Approximate values: calculated results with some random noise added.

The Ev(BaSrTi₂O₆) - Ev(Bi₂Al₄O₉) that approximate r2SCAN+rVV10 with HSE06 band edges assigns to a BaSrTi₂O₆(100) [perovskite (110)]/Bi₂Al₄O₉(010) junction is about 0.53 eV.
The approximate LDA (Quantum ESPRESSO, on a learned potential's structure) prediction for the energy of segregation per defect of a (10-11) grain boundary in Ru with a vacancy at the loose site in a 2-fold supercell is about -0.02 eV.
In this work, the segregation energy relative to bulk germanium for antimony occupying the germanium site at the interface of GaAs grown on (001)-oriented germanium (0.78×10¹⁴ per cm²) at the approximate r2SCAN meta-GGA level is about -0.06 eV.
Q: What is the approximate PBE0 association energy (positive = bound) for S_N⁺¹ + Nᵢ⁺³ -> (S_N–Nᵢ)⁺⁴ for the S_N-Nᵢ associate in wurtzite AlN (P6₃mc) (remark: S_N–N_i(+4) has rearranged away from the named sites; S_N–N_i(+4) may not be converged)? A: -0.76 eV.
